Surrogate-model predictions

ferroelectric orthorhombic HfO2, nearest-neighbour configuration of an extra Li atom between lattice sites and Y occupying one Hf site
functional: ML-HSE06
neutral complex dissociation energy: 5.27 eV

monoclinic ZrO2, single As atom replacing Zr adjacent to Sr occupying one Zr site
functional: ML-predicted HSE06
defect-pair binding energy for As_Zr(+1) + Sr_Zr(0) + h⁺ → As_Zr–Sr_Zr(+2): 1.18 eV

theta-Al2O3, F_O-Sr_Al pair
functional: ML-HSE06
complex binding energy with E_F at mid-gap: 1.37 eV

Hf0.5Zr0.5O2 in hafnia's polar orthorhombic form, with Hf and Zr in alternate (001) planes, complex of an empty O lattice site and Mn at a site normally held by Hf at nearest-neighbour separation
functional: ML-predicted HSE06
energy released by the reaction Mn_Hf(0) + v_O(+2) → Mn_Hf–v_O(+2): 0.49 eV

4H-SiC (space group P63mc), complex of an extra, interstitial carbon atom and an extra, interstitial copper atom
functional: ML-HSE06
binding energy for C_i(+2) + Cu_i(+1) → C_i–Cu_i(+3): -0.56 eV

wurtzite GaN (space group P63mc), substitutional P on the N sublattice beside Hf replacing a Ga atom
functional: estimated HSE06
binding energy (attraction positive) for Hf_Ga(+1) + P_N(0) → Hf_Ga–P_N(+1): -0.22 eV

bulk hexagonal BN, W in place of one B atom paired with Zn in place of one B atom
functional: ML-estimated HSE06
binding energy (positive if they attract) (W_B(0) + Zn_B(-1) → W_B–Zn_B(-1)): 0.59 eV

β-Ga2O3, first-neighbour pair formed by the Ge_Ga substitutional defect and Ga at an interstitial site
functional: ML-predicted HSE06
charge-neutral pair binding energy: 0.22 eV

w-AlN, Zr substituting for Al next to the Zn_Al substitutional defect
functional: ML-predicted HSE06
binding energy (positive if they attract) (Zn_Al(0) + Zr_Al(+1) → Zn_Al–Zr_Al(+1)): 0.16 eV

Si-I, K_i-Na_i complex
functional: ML-predicted HSE06
fixed-charge binding energy for K_i(+1) + Na_i(+1) + e⁻ → K_i–Na_i(+1): -0.25 eV

zinc-blende GaAs, Ag at a site normally held by Ga adjacent to an extra Cl atom between lattice sites
functional: ML-predicted HSE06
charge-neutral pair binding energy: 1.24 eV

α-quartz SiO2, Sr-on-Si substitution directly beside As on the Si sublattice
functional: estimated HSE06
binding energy of the complex formed via As_Si(+1) + Sr_Si(+1) → As_Si–Sr_Si(+2): 0.42 eV

β-Si3N4, nearest-neighbor pair of P replacing a Si atom and Ga in place of one Si atom
functional: ML-predicted HSE06
neutral complex dissociation energy: 4.95 eV